Rough figures, taken from calculations and perturbed at random

Q: What does approximate HSE06 give for a Sn atom occupying a Hf site paired with a N atom at an interstitial site in monoclinic HfO2 (remark: N_i can rearrange into a lower defect)?
A: The complex binding energy, Sn_Hf(0) + N_i(-1) → Sn_Hf–N_i(-1) is 0.35 eV.